Machine-learning estimates, not calculations

## diamond-cubic Ge in No. 227, Bi substitutional complexed with a single vacancy
ML-estimated HSE06 results
remark: shallow levels aren't counted
double acceptor level (2−/−) above E_v: 0.42 eV

## ordered Hf0.5Zr0.5O2 in No. 7, Ga substitutional on Zr complexed with a Si substitutional on O, ordered alloy phase
ML-HSE06 results
remark: shallow levels aren't counted
transition level (3+/5+) above E_v: 2.29 eV

## monoclinic ZrO2 in P21/c, N on O's site next to interstitial Na
ML-predicted HSE06 results
remark: shallow levels aren't counted
transition level (0/3+) above E_v: 1.6 eV

## rutile SnO2, Ca substitutional on Sn complexed with an In substitutional on Sn
ML-estimated HSE06 results
remark: shallow levels aren't counted
triple acceptor level (3−/2−) above E_v: 1.96 eV

## CuAu-I ordered In0.5Ga0.5As, Be substitutional on Ga complexed with a Cd substitutional on Ga, ordered alloy phase
surrogate HSE06 results
remark: shallow levels aren't counted
double acceptor level (2−/−) above E_v: 0.21 eV

## fluorite CaF2, Hf substitutional on Ca complexed with the Cu interstitial
ML-predicted HSE06 results
remark: shallow levels aren't counted
acceptor level (−/0) above E_v: 8.57 eV

## wurtzite ZnO in P63mc, Ga on Zn's site next to interstitial Be
surrogate HSE06 results
remark: shallow levels aren't counted
transition level (+/3+) above E_v: 2.35 eV

## α-Al2O3, P substitutional on O complexed with the Cu interstitial
estimated HSE06 results
remark: shallow levels aren't counted
transition level (3+/4+) above E_v: 1.27 eV

## c-BN, C substitutional on N complexed with a Na substitutional on B
surrogate HSE06 results
remark: shallow levels aren't counted
triple acceptor level (3−/2−) above E_v: 4.08 eV

## m-HfO2, Lu substitutional on Hf complexed with a Mg substitutional on Hf
ML-HSE06 results
remark: shallow levels aren't counted
acceptor level (−/0) above E_v: 0.94 eV

## bixbyite In2O3, Sc substitutional on In complexed with the N interstitial
ML-predicted HSE06 results
remark: shallow levels aren't counted
acceptor level (−/0) above E_v: 2.3 eV

## rutile (TiO2), Mg substitutional on Ti complexed with a Ta substitutional on Ti
ML-estimated HSE06 results
remark: shallow levels aren't counted
transition level (−/+) above E_v: 0.41 eV

## cubic BAs in No. 216, Cl substitutional on As complexed with an I substitutional on As
estimated HSE06 results
remark: shallow levels aren't counted
transition level (0/2+) above E_v: 1.39 eV

## diamond cubic Si, Na substitutional complexed with a Zr substitutional
ML-predicted HSE06 results
remark: shallow levels aren't counted
acceptor level (−/0) above E_v: 0.58 eV

## cubic GaSb, Ta substitutional on Ga complexed with a Zn substitutional on Ga
ML-HSE06 results
remark: shallow levels aren't counted
acceptor level (−/0) above E_v: 0.04 eV

## 4H-SiC in P63mc, Mg on C's site next to Sc on C's site
ML-estimated HSE06 results
remark: shallow levels aren't counted
acceptor level (−/0) above E_v: 1.84 eV

## alpha-GaN, Ga interstitial complexed with a N interstitial
ML-predicted HSE06 results
remark: shallow levels aren't counted
transition level (0/2+) above E_v: 2.44 eV

## β-Ga2O3 in No. 12, Co interstitial complexed with the Cr interstitial
surrogate HSE06 results
remark: shallow levels aren't counted
double donor level (+/2+) above E_v: 3.23 eV

## Cu2O in Pn-3m, Al on Cu's site next to Mo on Cu's site
ML-predicted HSE06 results
remark: shallow levels aren't counted
donor level (0/+) above E_v: 1.52 eV

## α-quartz SiO2 in P3221, B on Si's site next to Zn on Si's site
estimated HSE06 results
remark: shallow levels aren't counted
triple acceptor level (3−/2−) above E_v: 4.67 eV

## wurtzite BeO, Re substitutional on Be complexed with a Sc substitutional on Be
ML-HSE06 results
remark: shallow levels aren't counted
triple donor level (2+/3+) above E_v: 3.03 eV

## ZnGaInO4 in No. 10, vacant Ga site complexed with the K interstitial, ordered alloy phase
surrogate HSE06 results
remark: shallow levels aren't counted
transition level (−/+) above E_v: 1.15 eV

## 2H-MoS2, Na substitutional on Mo complexed with a Ti substitutional on Mo
surrogate HSE06 results
remark: shallow levels aren't counted
acceptor level (−/0) above E_v: 0.02 eV

## cubic Y2O3 in No. 206, F substitutional on O complexed with a W substitutional on Y
ML-estimated HSE06 results
remark: shallow levels aren't counted
donor level (0/+) above E_v: 4.61 eV